These calculated values have been blurred a little, so none is exact

{"formula": "4H-SiC", "sg": "P63mc", "case": "C on Si's site next to Ti on Si's site", "xc": "approximate HSE06", "binding energy associated with C_Si(0) + Ti_Si(0) → C_Si–Ti_Si(0) [eV]": -0.18}
{"formula": "2H-WSe2", "sg": "P63/mmc", "case": "Re on the W sublattice with Cl occupying one Se site as its nearest neighbour", "xc": "approximate HSE06", "transition level for +1/0 relative to the VBM [eV]": 0.75}
{"formula": "monoclinic HfO2", "case": "H_i interstitial beside substitutional Y on the Hf sublattice", "xc": "approximate HSE06", "complex binding energy for total charge -2 [eV]": -0.27}
{"formula": "diamond cubic Si", "sg": "Fd-3m", "case": "Au_Si-Mn_i pair", "xc": "approximate HSE06", "transition level below conduction band (+1/0) [eV]": 0.54}
{"formula": "α-quartz SiO2", "case": "nearest-neighbour configuration of a single Al atom replacing Si and interstitial F", "xc": "approximate HSE06", "remark": "Al_Si–F_i(0) can rearrange into a lower defect; Al_Si–F_i can rearrange into a lower defect; F_i can rearrange into a lower defect", "energy lowering upon pairing, Al_Si(0) + F_i(0) → Al_Si–F_i(0) [eV]": 2.1}
{"formula": "zinc-blende ZnS", "sg": "F-43m", "case": "vacant Zn site and Cl at a site normally held by S side by side", "xc": "approximate HSE06", "remark": "the host may rearrange around Cl_S–v_Zn(+1)", "+1/-1 level relative to the VBM [eV]": 0.92}
{"formula": "CaF2", "sg": "Fm-3m", "case": "first-neighbour pair formed by Y at a site normally held by Ca and the Y-on-Ca substitution", "xc": "approximate HSE06", "remark": "the host may rearrange around Y_Ca–Y_Ca(0)", "E(+2/0) − E_VBM [eV]": 8.01}
{"formula": "HfZrO4", "sg": "Pc", "case": "tantalum substituting for hafnium next to an Y_Zr substitution, an ordered alloy", "xc": "approximate HSE06", "remark": "some electrons of Ta_Hf–Y_Zr(-4) may be the host's own; some electrons of Ta_Hf(-3) may be the host's own", "binding energy (positive if they attract) (Ta_Hf(-3) + Y_Zr(-1) → Ta_Hf–Y_Zr(-4)) [eV]": -0.29}
{"formula": "beta-Ga2O3", "case": "S_O substitution next to a Sn_Ga substitution", "xc": "approximate HSE06", "remark": "S_O–Sn_Ga(+5) may not be converged; S_O(+4) may not be converged; the host may rearrange around S_O(+4)", "binding energy (positive if they attract) (S_O(+4) + Sn_Ga(+1) → S_O–Sn_Ga(+5)) [eV]": -1.92}
{"formula": "wurtzite AlN", "sg": "P63mc", "case": "Hf_Al-H_i pair", "xc": "approximate HSE06", "position of the +2/0 level above the VBM [eV]": 2.15}
{"formula": "bixbyite In2O3", "case": "Al_In-Mo_In pair", "xc": "approximate HSE06", "E(+2/+1) − E_VBM [eV]": 2.61}
{"formula": "rock-salt MgO", "case": "complex of Ga in place of one Mg atom and N substituting for O", "xc": "approximate HSE06", "(+2/+1) level measured from the valence band maximum [eV]": 0.41}
{"formula": "LaAlO3", "sg": "R-3c", "case": "Ti_int carrying total charge +4, rhombohedral", "xc": "approximate HSE06", "remark": "In r2SCAN a form with the displaced host atom further from the guest, or the host further rearranged, lies up to 0.3 eV below the lowest compact form", "kinetic barrier to long-range diffusion (in all three dimensions) [eV]": 2.41}
{"formula": "Si2N2O", "sg": "Cmc21", "case": "nearest-neighbour pair of a single H interstitial and the N-on-O substitution", "xc": "approximate HSE06", "binding energy (positive if they attract) (N_O(0) + H_i(+1) → N_O–H_i(+1)) [eV]": 0.85}
{"formula": "zinc-blende SiGe", "case": "Si vacancy as a nearest neighbour of P substituting for Si, an ordered alloy", "xc": "approximate HSE06", "remark": "P_Si–v_Si(-2) can rearrange into a lower defect; P_Si–v_Si(-3) can rearrange into a lower defect; P_Si–v_Si can rearrange into a lower defect", "(-2/-3) level measured from the valence band maximum [eV]": 1.42}
{"formula": "2H-WS2", "case": "Cl in place of one S atom beside Cl replacing a S atom", "xc": "approximate HSE06", "ε(0/-1) above the valence band maximum [eV]": 1.45}